AlP0.0625As0.9375/In0.4375Al0.375Ga0.1875As grown on GaP(001) was studied in ML-HSE06 with spin–orbit coupling (remark: this method failed a lab check), where its valence band offset Ev(AlAs0.9375P0.0625) − Ev(In0.4375Al0.375Ga0.1875As) equals -0.55 eV.
Within ML-HSE06 with spin–orbit coupling, Ge0.3125Si0.6875/Sn0.125Si0.875 grown on Si(001) (remark: this method failed a lab check) is found to have a valence band offset Ev(Si0.6875Ge0.3125) − Ev(Si0.875Sn0.125) of -0.17 eV.
Ga0.375In0.625As/Al0.125Ga0.875As0.125P0.875 grown on InP(001) was studied in ML-HSE06 with spin–orbit coupling (remark: this method failed a lab check), where its valence band offset Ev(In0.625Ga0.375As) − Ev(Al0.125Ga0.875As0.125P0.875) equals 0.11 eV.
Within ML-HSE06 with spin–orbit coupling, Ge0.5625Si0.4375/Ge0.1875Si0.8125 grown on Si0.9375Ge0.0625(001) (remark: this method failed a lab check) is found to have a valence band offset Ev(Si0.4375Ge0.5625) − Ev(Si0.8125Ge0.1875) of 0.40 eV.